# Properties predicted by machine learning

rhombohedral Sc3In4 in R3
functional: ML-DFT-r2SCAN
plasma frequency: 2.80 eV

tetragonal SnBeAs2 in I-42d, arsenic on the tin site
functional: ML-r²SCAN with HSE06 band edges
remark: further charges may be stable
trap level E_t − E_v (1+/0): 0.62 eV

β-Al0.75In0.5Ga0.75O3/β-Ga0.5Al1.5O3 grown on β-Ga2O3(−201)
functional: an ML model of a dielectric-dependent hybrid + SOC
remark: this method failed a lab check
barrier height for electrons going from the first layer to the second layer: 1.01 eV

tetragonal In4Au3La (111) surface in P4/mmm
functional: ML-r²SCAN+rVV10
workfunction: 4.09 eV

orthorhombic Be4S9 (010) surface in Pca21
functional: an ML model of the study of adsorption in HSE06+D4 (starting from r²SCAN+rVV10's structures)
CO adsorption energy (HSE06+D4): -0.61 eV

trigonal In4Ti6Sc6O23 in P-3m1
functional: ML-DFT-HSE06
electronic part of the relative permittivity (ε_el): 4.68

a-Al0.55Zr0.24Ti0.21O1.72
functional: ML-r²SCAN+rVV10
remark: a learned potential made the glass
formation energy per atom: -3.35 eV/atom

Cu(100) [Fm-3m]/BaS3(001) [P-421m]
functional: ML-r²SCAN+rVV10 with HSE06 band edges
remark: this method failed a lab check
Schottky barrier Φ_n: 0.83 eV

Ca2Si(001) [Pnma]/MoS2(0001) [P63/mmc] interface
functional: ML-r²SCAN+rVV10 with HSE06 band edges
barrier height for holes going from the film to the substrate: 1.04 eV

Ga(010)–1L-HfSe2 interface
functional: ML-r²SCAN+rVV10 with HSE06 band edges
remark: this method failed a lab check
Schottky barrier Φ_n: 0.22 eV

monoclinic Cr2Mn3O8 in C2/m
functional: ML-r²SCAN+U
average electron effective mass: 2.8 m_0

monoclinic InLuF4 in C2/c, vacant fluorine site
functional: ML-DFT-HSE06
remark: further charges may be stable
trap level E_t − E_v (0/1−): 2.59 eV

Ta(110) on La2O3(0001) (A-type sesquioxide structure)
functional: ML-r²SCAN+rVV10 with HSE06 band edges
Schottky barrier Φ_n: 1.10 eV

In0.6875Al0.3125As0.9375Sb0.0625/Al0.6875Ga0.3125As0.4375Sb0.5625 grown on GaSb(001)
functional: ML-HSE06 + SOC
remark: this method failed a lab check
barrier height for holes going from the first layer to the second layer: -0.19 eV

NaCuNpSe3 in Cmcm
functional: ML-DFT-HSE06
electronic part of the relative permittivity (ε_el): 6.78

tetragonal Au4Nb5 in I4/mmm
functional: ML-DFT-r2SCAN
ΔE_f: -0.12 eV/atom